Estimates, from a fitted model

Columns: ML-estimated heat of formation [eV/atom]; ML-estimated total thermal conductivity [W/(m K)]; ML-estimated volume per atom [Å^3]
Ba2Na3Cr3CdTe9 is -0.92 0.59 30
LaGa4 is -0.52 24.1 20
K3Er2As3O12 is -2.46 2.56 15.1
Al1.9Cu0.1W is -0.17 16.5 15.1
Br2O7Ti is -0.77 1.77 14.3
Ca2SO5 is -2.72 2.31 13.2
SmIrO3 is -2.33 5.2 12.0
LaGaI6 is -1.14 0.56 41
ZnSn2 is -0.03 38.4 24
neodymium pyrogermanate is -2.90 2.21 13.3
arsenic pentaselenide [P212121] is -0.08 1.34 27
Mn3Sb2 is -0.16 2.77 19.6
Al12Si5C8 is -0.20 12.3 12.6
Ca6As2P3N7 is -1.05 4.00 15.1
MgAl is -0.03 124 19.6
MgBi is -0.27 16.2 29
ErZn0.95Ag0.05C2.968 is -0.19 10.2 12.6
TiCI3F3 is -1.48 1.39 27
Sr4Sb2O is -1.72 1.15 30
Rb3Na2MnH7 is -0.26 1.56 18.5
Nb0.8829Ta0.0981B2 is -0.73 80 9.0
VCo2Ge is -0.32 15.3 12.0
Li8SiTe6 is -0.95 1.36 25
AgBrO2F2 is -0.55 0.52 15.7
Cr2PbO4 is -2.00 3.38 12.3
Ni3Sn5 is -0.25 39.0 18.6
Na3AgWS5 is -0.90 0.84 24
LiAuO is -1.04 3.24 13.5
Ni5Te is -0.11 17.0 12.7
RbPb2Cl5 is -1.50 0.472 29
GaAu3 [Pm-3n] is -0.12 27.8 16.5
MnInCo2 is -0.10 15.7 13.6